Calculated results with some random noise added

## baddeleyite-type HfO2, substitutional Al on the Hf sublattice next to a Ta atom occupying a Hf site
approximate HSE06 results
remark: the host may rearrange around Al_Hf–Ta_Hf(+2)
transition level for +2/+1 relative to the VBM: 0.11 eV

## cuprite Cu2O, Cl_O-N_O complex
approximate HSE06 results
remark: Cl_O–N_O can rearrange into a lower defect
(+1/0) level measured from the valence band maximum: 0.33 eV

## 3C-SiC, Al in place of one Si atom paired with substitutional C on the Si sublattice
approximate HSE06 results
association energy for Al_Si(-1) + C_Si(0) → Al_Si–C_Si(-1): -0.29 eV

## monoclinic ZrO2, Ga_Zr-Nb_Zr pair
approximate HSE06 results
0/-1 thermodynamic level (from VBM): 3.91 eV

## cubic Y2O3 [Ia-3], Ca on Y's site next to a vacancy of Y
approximate HSE06 results
remark: the host may rearrange around Ca_Y–v_Y(+1); the host may rearrange around v_Y(+2); a lower state of v_Y(+2) may be missing
pair binding energy (Ca_Y(-1) + v_Y(+2) → Ca_Y–v_Y(+1)): 0.49 eV

## HfSiO4 [I41/amd], S substituting O and migrating via a O vacancy with charge +2, zircon-type
approximate r2SCAN results
migration barrier (in all three dimensions): 2.36 eV

## α-quartz SiO2, nearest-neighbour pair of a single C atom replacing Si and C on the O sublattice
approximate HSE06 results
remark: C_O–C_Si(+4) may not be converged; the host may rearrange around C_O–C_Si(+4)
binding energy (positive if they attract) (C_O(+2) + C_Si(+1) + h⁺ → C_O–C_Si(+4)): 3.04 eV

## Ag [Fm-3m], vacancy-mediated molybdenum diffusion, fcc, on Ag's site, paired with a vacancy of Ag
approximate r2SCAN results
migration barrier (in all three dimensions): 1.3 eV

## crystalline InGaZnO4, with Ga and Zn ordered in rows, nearest-neighbour pair of the V_O defect and Zn at a site normally held by Ga
approximate HSE06 results
transition level above valence band (+1/-1): 2.6 eV

## Sc2O3 [Ia-3], Ti_int^+4, bixbyite
approximate r2SCAN results
remark: r2SCAN's barrier changed by -0.44 eV from the smaller supercell to the larger, so it may not be converged in the cell's size; In r2SCAN a form with the displaced host atom further from the guest, or the host further rearranged, lies up to 0.1 eV below the lowest compact form
migration enthalpy (in all three dimensions): 1.73 eV

## HfZrO4 [Pc], gallium atom occupying a hafnium site next to tungsten at a hafnium site, an ordered alloy
approximate HSE06 results
remark: a level of Ga_Hf–W_Hf may be missing
binding energy (positive if they attract) (between neutral defects): 2.98 eV

## β-Si3N4, H_i interstitial beside a magnesium atom occupying a silicon site
approximate HSE06 results
binding energy (positive if they attract) (Fermi level at the conduction band's bottom): -0.95 eV